Properties predicted by machine learning for possibly hypothetical materials (not first-principles results)

Calculations on the interface between a-Sc0.6Zr0.4O1.7 and Ge with ML-r2SCAN with hybrid band edges (remark: a learned potential made the glass; this method failed a lab check) yield a ΔEc (insulator minus the semiconductor) of 2.5 eV.
With ML-r2SCAN with hybrid band edges, we obtain for the interface between a-ZnHfO3 and GaN (remark: a learned potential made the glass; this method failed a lab check) a ΔEc (insulator minus the semiconductor) of 1.0 eV.
With ML-r2SCAN with hybrid band edges, we obtain for the interface between a-V0.8Y0.2S2.3 and GaN (remark: a learned potential made the glass; this method failed a lab check) a ΔEc (insulator minus the semiconductor) of 0.9 eV.
Calculations on the interface between a-Zn0.5Hf0.5O0.91N0.39 and 4H-SiC with ML-r2SCAN with hybrid band edges (remark: a learned potential made the glass; this method failed a lab check) yield a ΔEc (insulator minus the semiconductor) of -0.4 eV.
Calculations on the interface between a-Sn0.9Sc0.1O1.95 and GaN with ML-r2SCAN with hybrid band edges (remark: a learned potential made the glass; this method failed a lab check) yield a ΔEc (insulator minus the semiconductor) of -1.0 eV.
Calculations on the interface between a-B0.6Ga0.4O1.5 and 1L WS2 with ML-r2SCAN with hybrid band edges (remark: a learned potential made the glass; this method failed a lab check) yield a ΔEc (insulator minus the semiconductor) of 1.2 eV.
With ML-r2SCAN with hybrid band edges, we obtain for the interface between a-NbTaO5 and 4H-SiC (remark: a learned potential made the glass; this method failed a lab check) a ΔEc (insulator minus the semiconductor) of 0.0 eV.
Calculations on the interface between a-Zn0.7Hf0.3O1.3 and 1L WS2 with ML-r2SCAN with hybrid band edges (remark: a learned potential made the glass; this method failed a lab check) yield a ΔEc (insulator minus the semiconductor) of 1.0 eV.
With ML-r2SCAN with hybrid band edges, we obtain for the interface between a-Al0.9Sn0.1O1.55 and 4H-SiC (remark: a learned potential made the glass; this method failed a lab check) a ΔEc (insulator minus the semiconductor) of 0.1 eV.
With ML-r2SCAN with hybrid band edges, we obtain for the interface between a-Nd2O3 and 4H-SiC (remark: a learned potential made the glass; this method failed a lab check; 4f levels left out) a ΔEc (insulator minus the semiconductor) of -0.3 eV.
With ML-r2SCAN with hybrid band edges, we obtain for amorphous Y0.7Nb0.3O1.8 on Si (remark: a learned potential made the glass; this method failed a lab check) a ΔEc (insulator minus the semiconductor) of 1.0 eV.
With ML-r2SCAN with hybrid band edges, we obtain for the interface between a-Ta0.6Ti0.4O2.3 and InGaSb2 (remark: a learned potential made the glass; this method failed a lab check) a ΔEc (insulator minus the semiconductor) of 1.8 eV.
With ML-r2SCAN with hybrid band edges, we obtain for amorphous Ho0.8Hf0.2O1.37N0.15 on 4H-SiC (remark: a learned potential made the glass; this method failed a lab check; 4f levels left out) a ΔEc (insulator minus the semiconductor) of 0.1 eV.
With ML-r2SCAN with hybrid band edges, we obtain for amorphous P0.7Co0.3O2.2 on monolayer WSe2 (remark: a learned potential made the glass; this method failed a lab check) a ΔEc (insulator minus the semiconductor) of 0.9 eV.
Calculations on the interface between a-Nb0.7Hf0.3O2.35 and Ge with ML-r2SCAN with hybrid band edges (remark: a learned potential made the glass; this method failed a lab check) yield a ΔEc (insulator minus the semiconductor) of 1.3 eV.
With ML-r2SCAN with hybrid band edges, we obtain for the interface between a-Ga0.7Zr0.3O1.65 and 4H-SiC (remark: a learned potential made the glass; this method failed a lab check) a ΔEc (insulator minus the semiconductor) of -0.3 eV.